Estimates from a network trained on simulations for possibly hypothetical materials (not first-principles results):

formula  symmetry  method  incompressibility [GPa]
Nb2 Se6 Zn1  C2/m, No. 12  ML-r2SCAN+rVV10  38.0